The (111) surface of Cr₄O₅F₂ (C222₁) (from the bulk band edges) was studied in ML-HSE06 hybrid DFT, where its ionization energy equals 7.2 eV.
Within ML-HSE06 hybrid DFT, the (10-1) surface of Ba₂ZnPN (P2₁/m) (from the bulk band edges) is found to have an ionization energy of 3.1 eV.
Within ML-HSE06 hybrid DFT, the (010) surface of CaAs₂O₆ (C2/c) (from the bulk band edges) is found to have an ionization energy of 9.7 eV.
Within ML-HSE06 hybrid DFT, the (10-1) surface of TbInZrS₅ (P2₁/c) (from the bulk band edges) (remark: 4f levels left out) is found to have an ionization energy of 6.5 eV.
Within ML-HSE06 hybrid DFT, the (011) surface of K₂Li(CO₃)(HCO₃)·2H₂O (Pnma) (from the bulk band edges) is found to have an ionization energy of 6.2 eV.
The (100) surface of CaMnSnO₄ (Pmc2₁) (from the bulk band edges) was studied in ML-HSE06 hybrid DFT, where its ionization energy equals 4.5 eV.
Within ML-HSE06 hybrid DFT, the (10-1) surface of CrSiF6 (P-1) (from the bulk band edges) is found to have an ionization energy of 7.0 eV.
Within ML-HSE06 hybrid DFT, the (10-11) surface of La₃PrSn₄O₁₄ (R-3m) (from the bulk band edges) (remark: 4f levels left out) is found to have an ionization energy of 7.0 eV.
Within ML-r2SCAN meta-GGA, the (010) surface of La₂SnO₄ (P2₁) (from the bulk band edges) is found to have an ionization energy of 4.3 eV.
The (101) surface of Si₅H₁₀N₇SrO₂ (P-1) (from the bulk band edges) was studied in ML-r2SCAN+rVV10, where its ionization energy equals 5.1 eV.
The (001) surface of NaZnSnSb (P212121) (from the bulk band edges) was studied in ML-HSE06 hybrid DFT, where its ionization energy equals 3.8 eV.
The (100) surface of DyMoO₄Cl (C2/m) (from the bulk band edges) was studied in ML-r2SCAN meta-GGA (remark: 4f levels left out), where its ionization energy equals 8.8 eV.
Within ML-HSE06 hybrid DFT, the (111) surface of MnAs₂ (P4₁2₁2) (from the bulk band edges) is found to have an ionization energy of 5.3 eV.
The (011) surface of CaMnO(AlO₃) (Pnma) (from the bulk band edges) was studied in ML-r2SCAN+U, where its ionization energy equals 4.7 eV.
Within ML-r2SCAN meta-GGA, the (11-20) surface of La₃AgSnSe₇ (P6₃) (from the bulk band edges) is found to have an ionization energy of 4.7 eV.
Within ML-r2SCAN+U, the (-211) surface of CoV₂Se₂O₁₀ (P-1) (from the bulk band edges) is found to have an ionization energy of 7.0 eV.
Within ML-r2SCAN+rVV10, the (101) surface of ordered Al₀.₅Ga₀.₅Sb (I-42d) (from the bulk band edges) is found to have an ionization energy of 4.6 eV.
The (01-1) surface of RuAs₃O₉ (P-1) (from the bulk band edges) was studied in ML-HSE06 hybrid DFT, where its ionization energy equals 8.2 eV.
The (010) surface of LaZr₆N₉ (Cmcm) (from the bulk band edges) was studied in ML-r2SCAN meta-GGA, where its ionization energy equals 4.2 eV.
The (0001) surface of NaBiTeSe (R-3m) (from the bulk band edges) was studied in ML-r2SCAN+rVV10, where its ionization energy equals 4.5 eV.
The (10-10) surface of stannous sulfide (SnS) (P6₃mc) (from the bulk band edges) was studied in ML-r2SCAN meta-GGA, where its ionization energy equals 4.5 eV.
The (110) surface of lithium tetraselenophosphate (Li₃PSe₄) (Pmn2₁) (from the bulk band edges) was studied in ML-HSE06 hybrid DFT, where its ionization energy equals 6.1 eV.
The (110) surface of ScAuGe (F-43m) (from the bulk band edges) was studied in ML-HSE06 hybrid DFT, where its ionization energy equals 4.2 eV.
The (10-1) surface of BiCo2GaS6 (P21/m) (from the bulk band edges) was studied in ML-HSE06 hybrid DFT, where its ionization energy equals 5.7 eV.
Within ML-HSE06 hybrid DFT, the (011) surface of Cr₃Si₄O₁₂ (P1) (from the bulk band edges) is found to have an ionization energy of 6.8 eV.
The (103) surface of Sr₂CaInP₃ (I-42m) (from the bulk band edges) was studied in ML-HSE06 hybrid DFT, where its ionization energy equals 3.3 eV.
Within ML-HSE06 hybrid DFT, the (100) surface of RbLiCdS₂ (I-4m2) (from the bulk band edges) is found to have an ionization energy of 5.8 eV.
The (010) surface of Cu₂HgSiTe₂Se₂ (Fmm2) (from the bulk band edges) was studied in ML-HSE06 hybrid DFT, where its ionization energy equals 5.5 eV.
Within ML-HSE06 hybrid DFT, the (010) surface of Rb7O2I3 (Cmmm) (from the bulk band edges) is found to have an ionization energy of 3.0 eV.
The (100) surface of Ga2Se5 (I4/m) (from the bulk band edges) was studied in ML-r2SCAN+rVV10, where its ionization energy equals 6.3 eV.
The (100) surface of Bi₆MgO₈(SO₄)₂ (C2) (from the bulk band edges) was studied in ML-r2SCAN meta-GGA, where its ionization energy equals 6.1 eV.
The (10-12) surface of BiAs₂O₆ (P-31m) (from the bulk band edges) was studied in ML-r2SCAN meta-GGA, where its ionization energy equals 6.3 eV.